Estimates, from a fitted model

For each compound: ML-estimated elastic constant C44 [GPa]; ML-estimated thermal conductivity κ [W/(m K)]; ML-estimated coefficient of thermal expansion [10⁻⁶ K⁻¹]; ML-estimated Debye temperature [K]; ML-estimated enthalpy of formation [eV/atom]
germanium carbide: 180 536 3.4 741 0.12
Pt0.94Au0.06: 76 51 9 231 0.04
Ni4PtAu: 90 67 13 313 -0.07
CsPrO2: 24 1.68 13 271 -2.83
KCl0.56Br0.44: 6.1 3.36 38 199 -2.17
HoBr4Al8: 20 8.3 17 267 -0.75
Fe0.19Mn0.81: 120 9.8 18 423 -0.04
LuCo2B2C: 60 24.0 7.7 423 -0.49